Predictions of a model fitted to DFT for real and hypothetical materials.

amorphous silicon lanthanum oxynitride (La/(Si+La) = 0.31, N/(N+O) = 0.15) by ML-r2SCAN+rVV10 (remark: a learned potential made the glass) → average cation CN 4.95
amorphous Zn56Si27Ag17 oxide by ML-r2SCAN+rVV10 (remark: a learned potential made the glass) → average cation CN 4.34
amorphous Ta85Si15 oxide by ML-r2SCAN+rVV10 (remark: a learned potential made the glass) → average cation CN 5.32
amorphous Si59Ga41 oxide by ML-r2SCAN+rVV10 (remark: a learned potential made the glass) → average cation CN 4.08
amorphous Al39Si38La19Zr4 oxide by ML-r2SCAN+rVV10 (remark: a learned potential made the glass) → average cation CN 4.82
amorphous silicon yttrium boron oxynitride (Y/(Si+Y+B) = 0.24, B/(Si+Y+B) = 0.2, N/(N+O) = 0.18) by ML-r2SCAN+rVV10 (remark: a learned potential made the glass) → average cation CN 4.36
amorphous B71Al15Si14 oxide by ML-r2SCAN+rVV10 (remark: a learned potential made the glass) → average cation CN 3.41
amorphous Y0.68Te0.26La0.06O1.63 by ML-r2SCAN+rVV10 (remark: a learned potential made the glass) → average cation CN 5.80
amorphous Ga0.56Si0.17In0.16Zn0.11O1.53 by ML-r2SCAN+rVV10 (remark: a learned potential made the glass) → average cation CN 4.59
amorphous silicon calcium lanthanum oxynitride (Ca/(Si+Ca+La) = 0.17, La/(Si+Ca+La) = 0.14, N/(N+O) = 0.38) by ML-r2SCAN+rVV10 (remark: a learned potential made the glass) → average cation CN 4.78
amorphous Sc0.91Si0.05Ta0.04O1.56 by ML-r2SCAN+rVV10 (remark: a learned potential made the glass) → average cation CN 5.84
amorphous Ta0.3Hf0.27Si0.25Al0.18O2.06 by ML-r2SCAN+rVV10 (remark: a learned potential made the glass) → average cation CN 5.11
amorphous W78Lu19La3 oxynitride with 50% N by ML-r2SCAN+rVV10 (remark: a learned potential made the glass) → average cation CN 5.28
amorphous Si53Fe47 oxynitride with 70% N by ML-r2SCAN+rVV10 (remark: a learned potential made the glass) → average cation CN 4.33
amorphous Hf0.38Zr0.35Nb0.15Al0.12O2.015 by ML-r2SCAN+rVV10 (remark: a learned potential made the glass) → average cation CN 6.19
amorphous Lu59Si31Zn10 oxide by ML-r2SCAN+rVV10 (remark: a learned potential made the glass) → average cation CN 5.33
amorphous Ga0.37In0.36Sn0.16Zn0.11O1.525 by ML-r2SCAN+rVV10 (remark: a learned potential made the glass) → average cation CN 5.16
amorphous hafnium boron oxynitride (B/(Hf+B) = 0.14, N/(N+O) = 0.68) by ML-r2SCAN+rVV10 (remark: a learned potential made the glass) → average cation CN 5.47
amorphous silicon barium bismuth oxynitride (Ba/(Si+Ba+Bi) = 0.42, Bi/(Si+Ba+Bi) = 0.14, N/(N+O) = 0.11) by ML-r2SCAN+rVV10 (remark: a learned potential made the glass) → average cation CN 5.48
amorphous silicon niobium zirconium oxynitride (Nb/(Si+Nb+Zr) = 0.31, Zr/(Si+Nb+Zr) = 0.04, N/(N+O) = 0.05) by ML-r2SCAN+rVV10 (remark: a learned potential made the glass) → average cation CN 4.41
amorphous Hf61Lu39 oxynitride with 8% N by ML-r2SCAN+rVV10 (remark: a learned potential made the glass) → average cation CN 6.17
amorphous Hf74La13Y13 oxide by ML-r2SCAN+rVV10 (remark: a learned potential made the glass) → average cation CN 6.49
amorphous Sn0.55Ga0.3Hf0.15O1.85 by ML-r2SCAN+rVV10 (remark: a learned potential made the glass) → average cation CN 5.64
amorphous Ba41La36Si23 oxide by ML-r2SCAN+rVV10 (remark: a learned potential made the glass) → average cation CN 6.04